{"compound": "BaGa2O4", "space_group": "P21/m", "method": "ML-r2SCAN", "predicted VBM–CBM gap [eV]": 3.78}
{"compound": "Na6VO5Br", "space_group": "#216", "method": "ML-r2SCAN", "predicted VBM–CBM gap [eV]": 3.11}
{"compound": "Ba3(Np2S6)S", "space_group": "#173", "method": "ML-r2SCAN+rVV10", "predicted VBM–CBM gap [eV]": 1.05}
{"compound": "Mg8Pd2Mn", "space_group": "#11", "method": "ML-r2SCAN", "predicted VBM–CBM gap [eV]": 0.00}
{"compound": "Sc3Pd5Ga", "space_group": "#74", "method": "ML-r2SCAN", "predicted VBM–CBM gap [eV]": 0.00}
{"compound": "BaMg4Al", "space_group": "#51", "method": "ML-r2SCAN", "predicted VBM–CBM gap [eV]": 0.00}
{"compound": "BaAu2ZnSn", "space_group": "#119", "method": "ML-r2SCAN", "predicted VBM–CBM gap [eV]": 0.00}
{"compound": "SrMgAg", "space_group": "#12", "method": "ML-r2SCAN", "predicted VBM–CBM gap [eV]": 0.00}